ML-r2SCAN+rVV10 predicts that a LiO (101̄2)/SrTiO₃ (100) stack (remark: this method failed a lab check) has an interfacial work of separation of 1.7 J m-2.

ML-r2SCAN+rVV10 predicts that a Mo (110)/Ag₂BaGeS₄ (001) stack (remark: this method failed a lab check) has an interfacial work of separation of 2.2 J m-2.

ML-r2SCAN+rVV10 gives P63/mmc GaSe(0001) on P63/mmc Ti2AlC(0001) (remark: this method failed a lab check) an interfacial work of separation of 2.3 J m-2.

ML-r2SCAN+rVV10 predicts that a Ni₃P (110)/YP (100) stack (remark: this method failed a lab check) has an interfacial work of separation of 1.9 J m-2.

ML-r2SCAN+rVV10 predicts that a bcc W (110)/AgSbF₆ (110) stack (remark: this method failed a lab check) has an interfacial work of separation of 2.2 J m-2.

ML-r2SCAN+rVV10 predicts that a KH (100)/CuCl (110) stack, coincidence cell 2 (remark: this method failed a lab check) has an interfacial work of separation of 0.6 J m-2.

ML-r2SCAN+rVV10 predicts that a δ-NbN (100)/HfO₂ (001) (Pbca) stack (remark: this method failed a lab check) has an interfacial work of separation of 2.2 J m-2.

ML-r2SCAN+rVV10 gives a Sb (0001)/TiO₂ (110) (P4₂/mnm) stack (remark: this method failed a lab check) an interfacial work of separation of 0.3 J m-2.

ML-r2SCAN+rVV10 gives a NdHg (110)/K₂PtS₂ (001) stack (remark: this method failed a lab check) an interfacial work of separation of 0.6 J m-2.

ML-r2SCAN+rVV10 gives an Ag (110)/BaTe₂ (100) stack (remark: this method failed a lab check) an interfacial work of separation of 1.1 J m-2.

ML-r2SCAN+rVV10 predicts that F-43m LiAlGe(110) on F-43m InSb(110) (remark: this method failed a lab check) has an interfacial work of separation of 1.2 J m-2.

ML-r2SCAN+rVV10 gives a HfN (100)/TiO₂ (100) (P4₂/mnm) stack (remark: this method failed a lab check) an interfacial work of separation of 2.0 J m-2.

ML-r2SCAN+rVV10 gives P63/mmc Hf(0001) on Pnma SnS(100) (remark: this method failed a lab check) an interfacial work of separation of 2.6 J m-2.

ML-r2SCAN+rVV10 predicts that I4/mmm Bi2O2Se(103) on F-43m BAs(110) (remark: this method failed a lab check) has an interfacial work of separation of 1.1 J m-2.

ML-r2SCAN+rVV10 gives a SrTe (100)/TiO₂ (101) (I4₁/amd) stack (remark: this method failed a lab check) an interfacial work of separation of 0.5 J m-2.

ML-r2SCAN+rVV10 predicts that a GeF₂ (101)/BeTe (111)B stack, coincidence cell 3 (remark: this method failed a lab check) has an interfacial work of separation of 0.8 J m-2.

ML-r2SCAN+rVV10 predicts that Im-3m V(110) on Fm-3m BaO(100), fit 2 (remark: this method failed a lab check) has an interfacial work of separation of 1.4 J m-2.

ML-r2SCAN+rVV10 predicts that a ZrB₁₂ (110)/Bi₂Sn₂O₇ (110) stack (remark: this method failed a lab check) has an interfacial work of separation of 2.1 J m-2.

ML-r2SCAN+rVV10 gives P63/mmc Zr(0001) on Pm-3m RuAl(110) (remark: this method failed a lab check) an interfacial work of separation of 4.7 J m-2.

ML-r2SCAN+rVV10 predicts that a Sc₂O₃ (100)/Ba₂ZrS₄ (001) stack (remark: this method failed a lab check) has an interfacial work of separation of 1.2 J m-2.

ML-r2SCAN+rVV10 predicts that a LaPt₂ (100)/AgGaS₂ (110) stack (remark: this method failed a lab check) has an interfacial work of separation of 2.0 J m-2.

ML-r2SCAN+rVV10 gives a WP₂ (010)/CuAl₂ (101) stack (remark: this method failed a lab check) an interfacial work of separation of 1.8 J m-2.

ML-r2SCAN+rVV10 predicts that a RbLaS₂ (0001)/FeSi (110) stack (remark: this method failed a lab check) has an interfacial work of separation of 0.3 J m-2.

ML-r2SCAN+rVV10 gives F-43m SiGe(110) on Fm-3m SrTe(100) (remark: this method failed a lab check) an interfacial work of separation of 0.5 J m-2.